Estimated by a model fitted to DFT

Within ML-predicted r²SCAN+rVV10, a cubic TiN (100)/cubic Mo3Si (100) junction is found to have an ideal work of separation of 2.53 J/m².

P-3m1 Nd2O2Se(0001) on P4/nmm NdOCl(001) was studied in ML-predicted r²SCAN+rVV10, where its ideal work of separation equals 0.61 J/m².

a tetragonal Hf2Si (211)/orthorhombic Nb2C (100) junction was studied in ML-predicted r²SCAN+rVV10, where its ideal work of separation equals 3.68 J/m².

a hexagonal Ho (10-11)/cubic ScN (100) junction was studied in ML-predicted r²SCAN+rVV10 (remark: this method failed a lab check: work of separation), where its ideal work of separation equals 1.86 J/m².

an orthorhombic CoB (110)/cubic BaSnO3 (100) junction was studied in ML-predicted r²SCAN+rVV10 (remark: this method failed a lab check: work of separation), where its ideal work of separation equals 2.63 J/m².

Within ML-predicted r²SCAN+rVV10, C2/m CuNbO3(110) on Pmc21 AlInN2(010) [wurtzite (10-10)] is found to have an ideal work of separation of 1.5 J/m².

Within ML-predicted r²SCAN+rVV10, a hexagonal PbI2 (0001)/tetragonal BaTe3 (101) junction is found to have an ideal work of separation of 0.24 J/m².

a Cu3Au (111) coating on β-gallia-structured Al2O3 (100) was studied in ML-predicted r²SCAN+rVV10 (remark: this method failed a lab check: a work of adhesion's change between two substrates), where its ideal work of separation equals 0.61 J/m².

Within ML-predicted r²SCAN+rVV10, a body-centered cubic Na (100)/orthorhombic Sr3As4 (110) junction (remark: this method failed a lab check: work of separation) is found to have an ideal work of separation of 0.62 J/m².

Within ML-predicted r²SCAN+rVV10, an orthorhombic FeP2 (101)/tetragonal Ba2SnO4 (001) junction is found to have an ideal work of separation of 0.92 J/m².

Within ML-predicted r²SCAN+rVV10, a La (001) coating on B-terminated Ta2B (001) (remark: this method has passed no lab check, and failed one on pairs that react) is found to have an ideal work of separation of 2.79 J/m².

an orthorhombic PbO (100)/tetragonal KAgO (101) junction was studied in ML-predicted r²SCAN+rVV10, where its ideal work of separation equals 0.41 J/m².

I4/mcm CuAl2(101) on P4/mmm FePt(101) was studied in ML-predicted r²SCAN+rVV10, where its ideal work of separation equals 3.52 J/m².

Within ML-predicted r²SCAN+rVV10, a CsCl-type YbPd (111)/rhombohedral RbTmO2 (10-11) junction (remark: this method failed a lab check: work of separation) is found to have an ideal work of separation of 1.1 J/m².

a TaN (10-10) (P-6m2)/tetragonal RbN3 (001) junction was studied in ML-predicted r²SCAN+rVV10 (remark: this method failed a lab check: work of separation), where its ideal work of separation equals 0.34 J/m².

Within ML-predicted r²SCAN+rVV10, a hexagonal Hf (10-11)/bcc Cs (110) junction is found to have an ideal work of separation of 0.75 J/m².

Fd-3m YNi2(110) on I-42m Cu2ZnSiTe4(110) was studied in ML-predicted r²SCAN+rVV10 (remark: this method failed a lab check: work of separation), where its ideal work of separation equals 2.29 J/m².

Within ML-predicted r²SCAN+rVV10, a cubic VN (100)/tetragonal Pt2Si (100) junction is found to have an ideal work of separation of 1.82 J/m².

Within ML-predicted r²SCAN+rVV10, a tetragonal Ti4O5 (101)/orthorhombic Ru5Si3 (100) junction is found to have an ideal work of separation of 4.56 J/m².

a tetragonal NbTe4 (100)/hexagonal AuSn (10-11) junction was studied in ML-predicted r²SCAN+rVV10, where its ideal work of separation equals 0.79 J/m².

a tetragonal Ta2B (101)/tetragonal NbTe4 (110) junction was studied in ML-predicted r²SCAN+rVV10, where its ideal work of separation equals 2.59 J/m².

an orthorhombic HfSi (001)/trigonal TiTe2 (0001) junction was studied in ML-predicted r²SCAN+rVV10, where its ideal work of separation equals 1.15 J/m².

Within ML-predicted r²SCAN+rVV10, a V (110) coating on Ta-terminated ε-TaN-structured TaN (0001) (remark: this method has passed no lab check, and failed one on pairs that react) is found to have an ideal work of separation of 5.52 J/m².

a hexagonal WN (10-10)/cubic BP (110) junction was studied in ML-predicted r²SCAN+rVV10 (remark: this method failed a lab check: work of separation), where its ideal work of separation equals 0.79 J/m².